Surrogate-model predictions

[ML-estimated HSE06] beta-silicon nitride, beryllium–vacancy defect pair (Be_i–v_Si) (remark: shallow levels aren't counted): (+/0) donor level above the valence band = 0.38 eV
[surrogate HSE06] c-silicon, potassium–selenium defect pair (K_i–Se_Si) (remark: shallow levels aren't counted): (3+/2+) triple donor level above the valence band = 0.01 eV
[ML-HSE06] alpha-quartz silicon dioxide in P3_221, carbon–tin defect pair (C_i–Sn_Si) (remark: shallow levels aren't counted): (2+/+) double donor level above the valence band = 2.08 eV
[estimated HSE06] hexagonal La2O3 in P-3m1, Lu on La's site next to a vacancy of O (remark: shallow levels aren't counted): (2+/+) double donor level above the valence band = 3.88 eV
[ML-HSE06] cubic gallium(III) arsenide, beryllium–arsenic defect pair (Be_Ga–As_Ga) (remark: shallow levels aren't counted): (0/-) acceptor level above the valence band = 1.09 eV
[ML-predicted HSE06] carbon in Fd-3m, carbon–hydrogen defect pair (C_i–H_C) (remark: shallow levels aren't counted): (0/-) acceptor level above the valence band = 3.02 eV
[ML-predicted HSE06] 4H-silicon carbide, gallium–iron defect pair (Ga_Si–Fe_Si) (remark: shallow levels aren't counted): (-/2-) double acceptor level above the valence band = 1.78 eV
[estimated HSE06] wurtzite AlN in P63mc, Cl on N's site next to S on N's site (remark: shallow levels aren't counted): (+/0) donor level above the valence band = 5.23 eV
[surrogate HSE06] cubic scandia in Ia-3, cobalt–germanium defect pair (Co_i–Ge_Sc) (remark: shallow levels aren't counted): (-/2-) double acceptor level above the valence band = 5.02 eV
[ML-estimated HSE06] B1 magnesia, hydrogen–phosphorus defect pair (H_i–P_O) (remark: shallow levels aren't counted): (6+/4+) transition level above the valence band = 0.14 eV
[ML-HSE06] m-hafnia, hydrogen–titanium defect pair (H_i–Ti_Hf) (remark: shallow levels aren't counted): (0/2-) transition level above the valence band = 4.39 eV
[ML-predicted HSE06] m-zirconium dioxide, nitrogen–gallium defect pair (N_i–Ga_Zr) (remark: shallow levels aren't counted): (4+/2+) transition level above the valence band = 0.45 eV